Q: What does ML-DFT (r2SCAN) give for V2W2Mo3 [C2/m, #12]?
A: The absorptive part ε_2 of the complex permittivity for 633 nm light is 27.